{"compound": "Cu-Pd-Zn compound Cu6PdZn5", "space_group": "#10", "method": "ML-r2SCAN", "position of the reflectivity dip [nm]": 434}
{"compound": "V2CaPd3Ni4", "space_group": "P-4m2", "method": "ML-r2SCAN+rVV10", "position of the reflectivity dip [nm]": 522}
{"compound": "barium calcium titanium antimonide Ba2CaTi3Sb4", "space_group": "#115", "method": "ML-r2SCAN+rVV10", "position of the reflectivity dip [nm]": 573}
{"compound": "lanthanum yttrium copper phosphide LaYCu2P2", "space_group": "#164", "method": "ML-r2SCAN", "position of the reflectivity dip [nm]": 440}
{"compound": "Zr-Ag compound Zr8Ag", "space_group": "#139", "method": "ML-r2SCAN", "position of the reflectivity dip [nm]": 448}
{"compound": "strontium bismuth fluoride Sr2BiF2", "space_group": "#139", "method": "ML-r2SCAN", "position of the reflectivity dip [nm]": 446}
{"compound": "Y4GaFeCo4Rh", "space_group": "Pmm2", "method": "ML-r2SCAN", "position of the reflectivity dip [nm]": 526}
{"compound": "scandium molybdenum carbide Sc5Mo2C7", "space_group": "#65", "method": "ML-r2SCAN", "position of the reflectivity dip [nm]": 571}
{"compound": "calcium zirconium magnesium arsenide CaZrMg2As2", "space_group": "#164", "method": "ML-r2SCAN", "position of the reflectivity dip [nm]": 530}
{"compound": "In3Cu4Si4F", "space_group": "P-6m2", "method": "ML-r2SCAN", "position of the reflectivity dip [nm]": 582}
{"compound": "La-Mn-Zn-Co compound LaMn6Zn13Co3", "space_group": "#123", "method": "ML-r2SCAN", "position of the reflectivity dip [nm]": 479}
{"compound": "Yb14Ta21Ga2Ge7Te2Pt29", "space_group": "#59", "method": "ML-r2SCAN", "position of the reflectivity dip [nm]": 541}
{"compound": "Pd2AuGa2", "space_group": "P4/mbm", "method": "ML-r2SCAN", "position of the reflectivity dip [nm]": 671}
{"compound": "Al-Cr-Zn compound Al2CrZn", "space_group": "#194", "method": "ML-r2SCAN+rVV10", "position of the reflectivity dip [nm]": 556}
{"compound": "copper niobium selenide Cu2Nb3Se6", "space_group": "#36", "method": "ML-r2SCAN", "position of the reflectivity dip [nm]": 480}
{"compound": "Ge2WAl", "space_group": "#225", "method": "ML-r2SCAN", "position of the reflectivity dip [nm]": 498}